Estimated by a model fitted to DFT

Calculations on CuTe(001) on PtSi(011) with ML-r2SCAN+rVV10 yield a work of separation of 0.62 J/m².